Sn(100) bonded to Li3PO4(010) | ML-r²SCAN+rVV10 with HSE06 band edges | n-type SBH 4.6 eV